crystal  symmetry  system  functional  remark  result
P-62m Pd2Si(10-10) on I-42d AgInTe2(110)  -  -  ML-r2SCAN+rVV10 with HSE06 band edges  this method failed a lab check  electron Schottky barrier 0.16 eV
Cd2OSe  I-42d  Au_Se center  ML-DD-RSH-CAM  further charges may be stable  (1+/0) defect level above the top of the valence band 1.00 eV
PbZr0.75Ti0.25O3/PbTiO3 interface grown on YSc0.25In0.75O3(001)  -  -  an ML model of a dielectric-dependent hybrid + spin-orbit coupling  this method failed a lab check  valence-band offset (PbZr0.75Ti0.25O3 minus PbTiO3) -0.20 eV
Rb3ThSnP2S10  C2  temperature: 300  ML-r2SCAN+rVV10  -  r2SCAN-BTE orientationally averaged lattice thermal conductivity at 300 K in the isotopically pure limit 0.41 W/mK
V2Ge2O7  P-1  -  ML-HSE06  -  high-frequency relative permittivity 3.93
CaO (001) with a Sn (100) overlayer  -  -  ML-r2SCAN+rVV10  this method failed a lab check  interface separation energy 0.59 J/m²
AuAl2 (111)/single-layer WSSe (Se side down) junction  -  -  ML-r2SCAN+rVV10  -  work of adhesion W_adh for rigid separation 0.48 J/m²
Ba4Hg2Te2O11  P-1  Ba_Te–Te_Ba double antisite, charge: 0  ML-r2SCAN  -  swap energy ΔE_swap for two nearby atoms 3.83 eV
CsKBaTeS  R-3m  -  ML-HSE06 with spin-orbit coupling where it matters, over all directions  -  electron band mass 0.46 m₀
Co2Si(As2O7)2  C2/c  -  ML-r2SCAN+U  without LO-TO splitting  maximum zone-center phonon frequency (no LO-TO splitting) 1040 cm-1
Co2YSn  Fm-3m  Sn_Y–Y_Sn double antisite, charge: 0  ML-r2SCAN  -  swap energy ΔE_swap for two nearby atoms 2.43 eV
CaLaN  P4/nmm  nitrogen diffusion via vacancies, path: the easiest  ML-r2SCAN on a learned potential's paths  -  E_m 1.66 eV
In0.5625Al0.125Ga0.3125P/Al0.3125Ga0.6875As0.1875P0.8125 on GaAs(001)  -  -  ML-HSE06 + spin-orbit coupling  this method failed a lab check  valence-band offset (In0.5625Al0.125Ga0.3125P minus Al0.3125Ga0.6875As0.1875P0.8125) -0.12 eV
BaPr2Se3  P-3m1  -  ML-r2SCAN+rVV10  -  formation energy per atom -2.25 eV atom⁻¹
Ta3Si2  P4/mbm  -  ML-r2SCAN+rVV10  -  formation energy per atom -0.59 eV atom⁻¹
C16H12K2O6  P21/c  -  ML-HSE06  -  predicted electronic band gap 4.53 eV
RuPt2  Immm  -  ML-r2SCAN  -  plasma frequency ω_p 6.77 eV
Cs3MgMn2Cl9  P1  -  ML-r2SCAN+U  -  electron band mass 7.2 m₀
SrCr4O8  R-3m  -  ML-r2SCAN+U  -  predicted electronic band gap 0.00 eV
Sr2Ca7  P-31m  -  ML-r2SCAN  -  predicted electronic band gap 0.00 eV
Ba4Zn2Ga2Te9Rh2Au  P4mm  neutral V_Rh center, Rh-rich  ML-r2SCAN+rVV10  -  E_form 0.37 eV
CaLaAl10  C2/m  -  ML-r2SCAN  -  bulk elastic modulus 70 GPa
GeSe2  Pbcn  N on Se's site  ML-r2SCAN with HSE06 band edges  further charges may be stable  (0/1-) defect level above the top of the valence band 0.76 eV
Ag2TeS4  Fddd  -  ML-GW (G₀W₀@HSE06)  -  predicted electronic band gap 1.34 eV
HgGeSb2  I-42d  (100) surface  an ML model of the study of adsorption in HSE06 (starting from r2SCAN+rVV10's structures)  -  E_ads(O) from HSE06 0.76 eV
Fm-3m Co(100) on I41/a SrMoO4(001)  -  -  ML-r2SCAN+rVV10  this method failed a lab check  work of separation per unit area 1.00 J/m²
SrIn5  P6/mmm  (10-11) surface plane  ML-r2SCAN  -  work function φ 3.81 eV
YScGeO5  C2/c  -  ML-r2SCAN  -  bulk elastic modulus 137 GPa
IrCr2Ga  P63/mmc  -  ML-r2SCAN  -  plasma frequency ω_p 2.56 eV
Zr6CoAg2  P-62m  neutral Zr vacancy, Zr-rich  ML-r2SCAN  -  E_form 2.31 eV
I4/mmm Pa(101) on P-62m Pd2Si(0001)  -  -  ML-r2SCAN+rVV10  this method failed a lab check  work of separation per unit area 3.66 J/m²
Fr3CsSb4Te8  I-4  -  ML-HSE06+D3  -  predicted electronic band gap 1.49 eV